Calculated results with some random noise added

formula & symmetry & case & functional & remark & result \\
\hline
ordered Hf0.5Zr0.5O2 & Pc & oxygen–hydrogen complex (O_i–H_i), ordered alloy structure & approximate HSE06 & - & transition level (+/-) above Ev 2.16 eV \\
zinc blende BAs & - & hydrogen–arsenic complex (H_i–As_B) & approximate HSE06 & - & binding energy (neutral defects, > 0 is attractive) 1.35 eV \\
c-Si & - & oxygen–antimony complex (O_i–Sb_Si) & approximate HSE06 & - & binding energy (Fermi energy at the conduction band edge, > 0 is attractive) -0.09 eV \\
polar orthorhombic HfO2 & Pca2_1 & hydrogen–vacancy complex (H_i–v_Hf) & approximate HSE06 & v_Hf(-4) may not be converged; v_Hf can rearrange into a lower defect & binding energy ((v_Hf-H_i)³⁻ from v_Hf⁴⁻ + H_i⁺, > 0 is attractive) 2.41 eV \\
sapphire (Al2O3) & - & germanium–calcium complex (Ge_Al–Ca_Al) & approximate HSE06 & some electrons of Ca_Al–Ge_Al(-4) may be the host's own; some electrons of Ge_Al(-3) may be the host's own & binding energy ((Ca_Al-Ge_Al)⁴⁻ from Ca_Al⁻ + Ge_Al³⁻, > 0 is attractive) -0.66 eV \\
diamond-cubic Ge & Fd-3m & phosphorus-vacancy complex (v_Ge–P_Ge) & approximate HSE06 & - & double acceptor level (-/2-) below Ec 0.57 eV \\
2H-WS2 & P6_3/mmc & tantalum–carbon complex (Ta_W–C_S) & approximate HSE06 & - & binding energy ((C_S-Ta_W)²⁻ from C_S⁻ + Ta_W⁻, > 0 is attractive) -0.85 eV \\
monoclinic ZrO2 & - & titanium–silicon complex (Ti_Zr–Si_Zr) & approximate HSE06 & the host may rearrange around Si_Zr–Ti_Zr(+2) & double donor level (2+/+) above Ev 0.52 eV \\
wurtzite GaN & P6_3mc & silicon–sulfur complex (Si_Ga–S_N) & approximate HSE06 & - & binding energy (Fermi energy at the valence band edge, > 0 is attractive) -0.92 eV \\
ZnO & P63mc & S migration by the vacancy mechanism, wurtzite, on O's site, paired with a vacancy of O, charge 0 & approximate r2SCAN & In r2SCAN, at the highest saddle, a mostly filled level lies 0.18 eV above the host's conduction edge, so with that method's gap the defect may not hold this charge there & (0 0 1) in-plane migration barrier 3.2 eV \\
BN & F-43m & C on N's site next to a vacancy of N & approximate HSE06 & C_N–v_N can rearrange into a lower defect; v_N can rearrange into a lower defect & binding energy (neutral defects, > 0 is attractive) 4.79 eV \\
alpha-quartz GeO2 & P3121 & Si on Ge's site next to a vacancy of Ge & approximate HSE06 & the host may rearrange around Si_Ge–v_Ge(-2); Si_Ge–v_Ge can rearrange into a lower defect; v_Ge can rearrange into a lower defect & binding energy ((Si_Ge-v_Ge)²⁻ from Si_Ge⁰ + v_Ge²⁻, > 0 is attractive) -0.24 eV \\
bixbyite In2O3 & Ia-3 & Mo on In's site next to Zr on In's site & approximate HSE06 & - & transition level (4+/3+) above Ev 1.76 eV \\
4H-SiC & P6_3mc & nitrogen–arsenic complex (N_C–As_Si) & approximate HSE06 & - & donor level (+/0) above Ev 2.19 eV \\
zinc blende Si0.5Ge0.5 & - & vacancy–phosphorus complex (v_Ge–P_Ge), ordered alloy structure & approximate HSE06 & P_Ge–v_Ge(0) can rearrange into a lower defect; P_Ge–v_Ge can rearrange into a lower defect; v_Ge(0) can rearrange into a lower defect & binding energy (neutral defects, > 0 is attractive) 1.11 eV \\
wurtzite AlN & P6_3mc & interstitial carbon (C_i) diffusion, q=-2 & approximate HSE06 & In r2SCAN a form with the displaced host atom further from the guest, or the host further rearranged, lies up to 0.1 eV below the lowest compact form & migration barrier for 3D diffusion 1.92 eV \\
copper oxide (Cu2O) & Pn-3m & vacancy–nitrogen complex (v_O–N_O) & approximate HSE06 & - & binding energy ((N_O-v_O)⁰ from N_O⁰ + v_O⁰, > 0 is attractive) -0.03 eV \\
diamond (C) & - & tin–sulfur complex (Sn_C–S_C) & approximate HSE06 & S_C–Sn_C(-1) has rearranged away from the named sites; the host may rearrange around S_C–Sn_C(-1); S_C–Sn_C(-1) may not be converged & binding energy ((S_C-Sn_C)⁻ from S_C⁻ + Sn_C⁰, > 0 is attractive) 1.99 eV \\
GaP & F-43m & O migration by the interstitial mechanism, zinc-blende, charge 0 & approximate r2SCAN & - & migration barrier for 3D diffusion 2.59 eV \\
SiO2 & P3221 & As migration by the interstitial mechanism, α-quartz, charge +1, unpaired electrons: 2 & approximate HSE06 & The lowest form's or the saddle's largest moves, in the smaller cell and then in HSE06, add up to over 0.8 Å, so HSE06's value is less sure & migration barrier height along [0 0 1] 0.45 eV \\
β-Ga2O3 & - & zinc–chlorine complex (Zn_Ga–Cl_O) & approximate HSE06 & - & binding energy ((Cl_O-Zn_Ga)⁺ from Cl_O⁺ + Zn_Ga⁰, > 0 is attractive) 0.28 eV \\
cubic Sc2O3 & Ia-3 & zirconium–silicon complex (Zr_Sc–Si_Sc) & approximate HSE06 & - & binding energy ((Si_Sc-Zr_Sc)⁺ from Si_Sc⁺ + Zr_Sc⁰, > 0 is attractive) -0.19 eV \\
rock salt TiN & Fm-3m & migration of the Re_Ti–v_Ti pair & approximate r2SCAN & - & migration barrier for 3D diffusion 4.23 eV \\
rutile SnO2 & - & gallium–gallium complex (Ga_Sn–Ga_Sn) & approximate HSE06 & - & double acceptor level (-/2-) above Ev 1.33 eV \\